Estimated by a model fitted to DFT

{"compound": "monoclinic HfO2", "space_group": "P2_1/c", "system": "In at the Hf position next to Na at an interstitial site", "method": "ML-predicted HSE", "complex binding energy for (In_{Hf}-Na_{i})^{+} from In_{Hf}^{0} + Na_{i}^{+} (energy released on pairing) [eV]": 0.27}